Calculated results with some random noise added

formula  symmetry  case  theory  remark  result
m-HfO2  -  complex of Si substituting for Hf and Sc substituting for Hf  approximate hybrid DFT (HSE06)  the host may rearrange around Sc_Hf–Si_Hf(+1)  transition level ε(+2/+1) measured from the VBM 0.17 eV
Si  -  complex of In on a lattice site and Ga on a lattice site  approximate hybrid DFT (HSE06)  -  transition level ε(-1/-2) measured from the VBM 1.02 eV
cubic Y2O3  -  complex of H in an interstitial position and F substituting for O  approximate hybrid DFT (HSE06)  -  transition level ε(0/-1) measured from the VBM 5.42 eV
m-ZrO2  -  complex of Ti substituting for Zr and Sr substituting for Zr  approximate hybrid DFT (HSE06)  the host may rearrange around Sr_Zr–Ti_Zr(0)  transition level ε(0/-2) measured from the VBM 1.53 eV
alpha-quartz SiO2  P3221, no. 154  complex of Cu in an interstitial position and Ge substituting for Si  approximate hybrid DFT (HSE06)  -  transition level ε(+2/+1) measured from the VBM 1.17 eV